formula	space group	system	method	work function [eV]
Ga$_{5}$C$_{4}$	P2$_{1}$	(110) slab	ML-DFT (r2SCAN)	4.31
Mg8RuAg2	C2/m	(20-1) surface	ML-DFT (r2SCAN)	3.48